| formula | method | remark | conduction band step from the first layer to the second layer [eV] |
|---|---|---|---|
| interface of CsNbxSb1−xO3 (x = 0.25) with CaHfO3, coherently strained to (001)-oriented SrHfO3 | an ML model of a dielectric-dependent hybrid+SOC | this method failed a lab check | 3.94 |